Predictions of a model fitted to DFT for real and hypothetical materials (not first-principles results)

When ZnAl2HfN4 (Pmn21) (temperature: 300) is calculated with ML-r²SCAN+rVV10, the mean lattice thermal conductivity with one isotope of each element at 300 K by the Boltzmann equation in r2SCAN is 36 W/(m K).
When KrF₂ (P4₂/mnm, #136) is calculated with ML-r²SCAN+rVV10, the mean electron mass is 1.28 electron masses.
We ran ML-r2SCAN on Na₆NbSn₃F₂₇ (C2/m, #12) and found that its energy of formation is -2.77 eV per atom.
We ran ML-r²SCAN+rVV10 with HSE06 band edges on PtTe₂ monolayer/CoSi₂(110) (remark: this method failed a lab check) and found that its electron barrier is 0.89 eV.
We ran ML-r²SCAN+rVV10 on MoHf₂ (R3m, #160) (remark: without LO-TO splitting) and found that its top optical phonon is 199 cm⁻¹.
We ran ML-r²SCAN+rVV10 on Cs2CaCdAs2 (P-4m2) (remark: without LO-TO splitting) and found that its top optical phonon is 213 cm⁻¹.
When silicon at the arsenic position (Si_As) in ZnGeAsP (Cc, #9) is calculated with ML-DD-RSH-CAM (remark: further charges may be stable), the transition level above valence band (0/-1) is 0.16 eV.
When K₈V₅Br₂₀Cl₄ (P2₁, #4) is calculated with ML-r²SCAN+U+rVV10 (remark: without LO-TO splitting), the top optical phonon is 332 cm⁻¹.
When W₃RuSe₈ (P6̄m2, #187) is calculated with ML-r2SCAN, the bulk modulus is 39.8 GPa.
When LaGeP₂ (P2₁, #4) is calculated with ML-r²SCAN+D4, the bulk modulus is 69 GPa.
When BaHBr (P4/nmm, #129) is calculated with ML-HSE06, the predicted band gap is 4.18 eV.
When carbon at the nitrogen position (C_N) in Ba(N₃)₂ (P2₁/m, #11) is calculated with ML-r²SCAN with HSE06 band edges (remark: further charges may be stable), the transition level above valence band (0/-1) is 1.80 eV.
When a CdMgTe₂(112) slab (P4̄m2, #115) (from the bulk band edges) is calculated with ML-HSE06, the ionization potential is 6.05 eV.
When B and W on each other's sites in Hf2WB6 (P6/mmm) (charge: 0) is calculated with ML-r2SCAN, the energy to exchange two nearby atoms is 5.88 eV.
When the (2-11) surface of Sc2Hf3Ir3Cu2Sn2Sb3 (P-1) is calculated with ML-r2SCAN, the surface energy is 1.57 J/m².
When the (11-20) surface of TaBeAl (P-6m2) is calculated with ML-r2SCAN, the adsorption energy of H by r2SCAN is -1.08 eV.
When amorphous Ge0.7Ta0.3O2.15 on GaN is calculated with ML-r²SCAN with hybrid band edges (remark: a learned potential made the glass; this method failed a lab check), the electron barrier is 1.40 eV.
We ran ML-r²SCAN with HSE06 band edges on iron at the niobium position (Fe_Nb) in Ba₃MgNb₂O₉ (P3̄m1, #164) (remark: further charges may be stable) and found that its transition level above valence band (0/-1) is 1.74 eV.
We ran ML-HSE06 with spin–orbit coupling on the interface of In₀.₈₁₂₅Ga₀.₁₈₇₅As₀.₁₈₇₅P₀.₈₁₂₅ with InₓAl₁₋ₓAs (x = 0.6875) (substrate: In₀.₉₃₇₅Al₀.₀₆₂₅As(001)) (remark: this method failed a lab check) and found that its hole barrier from the first layer into the second is -0.04 eV.
When Ga2ZrO5 (Cmcm) is calculated with ML-r2SCAN, the shear modulus is 64 GPa.
We ran ML-LDA on Sc4ZrN2 (R3m) and found that its shear modulus is 50 GPa.
When a-Al₀.₉₁Si₀.₀₉OxNy (N/(N+O) = 0.16) is calculated with ML-r²SCAN+rVV10 (remark: a learned potential made the glass), the Young's modulus is 169 GPa.
When a Mo₄B(110) slab (P4/mbm, #127) is calculated with ML-r2SCAN, the work function is 4.21 eV.
When Mn₂RhAu (Pmmm, #47) is calculated with ML-r2SCAN, the plasma frequency is 3.13 eV.